Machine-learning estimates, not calculations

orthorhombic Ti$_{9}$Se$_{2}$(010)/rhombohedral CuGaO$_{2}$(01-12) interface by ML-r2SCAN+rVV10 (remark: this method failed a lab check: work of separation) -> separation work 1.59 J m⁻²
orthorhombic Cu$_{2}$GeTe$_{3}$(101)/cubic Mo$_{3}$Ge(111) interface by ML-r2SCAN+rVV10 -> separation work 3.3 J m⁻²
I4/mmm SnF4(001) on P-4m2 InGaAs2(001) [zincblende (100)] by ML-r2SCAN+rVV10 -> separation work 0.6 J m⁻²
fcc Au(100)/tetragonal Pt$_{3}$Ge(101) interface by ML-r2SCAN+rVV10 -> separation work 2.64 J m⁻²
P63/mmc TlInS2(0001) on P-3m1 Pr2O2S(0001) by ML-r2SCAN+rVV10 -> separation work 0.32 J m⁻²
cubic HfRu(100)/cubic Li$_{3}$Sb(100) interface by ML-r2SCAN+rVV10 (remark: this method failed a lab check: work of separation) -> separation work 2.39 J m⁻²
β-Ta$_{2}$N(10-10)/monoclinic V$_{2}$Se$_{9}$(110) interface by ML-r2SCAN+rVV10 (remark: this method failed a lab check: work of separation) -> separation work 2.91 J m⁻²
Pm-3m TiTc(100) on Fm-3m KCl(110) by ML-r2SCAN+rVV10 (remark: this method failed a lab check: work of separation) -> separation work 0.54 J m⁻²